Machine-learning estimates, not calculations

| compound | theory | remark | result |
|---|---|---|---|
| Pnma ThS2(011) on Fm-3m BaSe(100) | estimated r²SCAN+rVV10 | - | interface separation energy 0.54 J/m^2 |
| cubic CoGa(110)/orthorhombic CoGe2(110) interface | estimated r²SCAN+rVV10 | - | interface separation energy 2.73 J/m^2 |
| α-V3S(110)/orthorhombic BaPd(010) interface | estimated r²SCAN+rVV10 | - | interface separation energy 1.14 J/m^2 |
| tetragonal TaO2(100)/hexagonal InN(10-10) interface | estimated r²SCAN+rVV10 | this method failed a lab check: work of separation | interface separation energy 1.72 J/m^2 |
| rhombohedral LaAlO3(10-14)/orthorhombic Sr2SnS4(100) interface | estimated r²SCAN+rVV10 | - | interface separation energy 0.65 J/m^2 |
| zinc-blende BN(100)/scheelite-type CaZnF4(001) interface | estimated r²SCAN+rVV10 | - | interface separation energy 2.6 J/m^2 |
| YF3(111)/Sr(111) interface | estimated r²SCAN+rVV10 | this method failed a lab check: a work of adhesion's change between two substrates | work of interfacial separation per unit area 0.8 J/m^2 |
| Pnma NiGe(101) on Fm-3m PtIn2(111) | estimated r²SCAN+rVV10 | - | interface separation energy 1.89 J/m^2 |